Surrogate-model predictions

crystal	symmetry	case	functional	remark	result
monoclinic zirconia	P2$_{1}$/c	indium–silicon complex (In$_\text{Zr}$–Si$_\text{Zr}$)	estimated HSE	-	binding energy (positive if they attract) (In_Zr(0) + Si_Zr(+1) → In_Zr–Si_Zr(+1)) 0.59 eV
θ-alumina	-	fluorine–tellurium complex (F$_\text{O}$–Te$_\text{O}$)	ML-estimated HSE	-	binding energy (positive if they attract) (between neutral defects) 0.8 eV
InGaZnO4	P2/m	Al on Ga's site next to Hf on In's site, an ordered alloy	ML-estimated HSE	-	binding energy (positive if they attract) (Al_Ga(0) + Hf_In(+1) → Al_Ga–Hf_In(+1)) 0.06 eV
tetragonal tin monoxide	P4/nmm	iron hopping between interstitial positions, charge state +2	ML-estimated r²SCAN	-	migration barrier 0.66 eV
zinc-blende SiGe	F-43m	Sn on Ge's site next to interstitial Mn, an ordered alloy	ML-HSE	shallow levels aren't counted	transition level above valence band (+1/0) 0.85 eV
monoclinic HfO2	P21/c	interstitial H next to interstitial Li	estimated HSE	-	binding energy (positive if they attract) (between neutral defects) 3.36 eV
4H-silicon carbide	P6$_{3}$mc	vanadium-for-carbon substitution next to a native carbon interstitial	ML-HSE	-	binding energy (positive if they attract) (vanadium_C(+1) + C_i(+1) → vanadium_C–C_i(+2)) 1.09 eV
cuprite cuprous oxide	-	lanthanum–vacancy complex (La$_\text{Cu}$–V$_\text{Cu}$)	surrogate HSE	-	binding energy (positive if they attract) (La_Cu(+2) + v_Cu(-1) → La_Cu–v_Cu(+1)) 1.99 eV
diamond cubic silicon	Fd$\bar{3}$m	nitrogen–palladium complex (N$_\text{Si}$–Pd$_\text{Si}$)	surrogate HSE	-	binding energy (positive if they attract) (N_Si(0) + Pd_Si(-1) → N_Si–Pd_Si(-1)) 1.78 eV
α-quartz silica	P3$_{2}$21	vacancy–sodium complex (V$_\text{O}$–Na$_\text{i}$)	ML-HSE	shallow levels aren't counted	transition level above valence band (+3/+1) 1.65 eV
wurtzite zinc oxide	P6$_{3}$mc	bismuth hopping between interstitial positions, charge state +1	ML-predicted r²SCAN	-	migration barrier 0.83 eV
α-quartz GeO2	P3121	vacancy of Ge next to interstitial vanadium (V, which isn't a vacancy)	ML-predicted HSE	shallow levels aren't counted	transition level above valence band (0/-1) 3.6 eV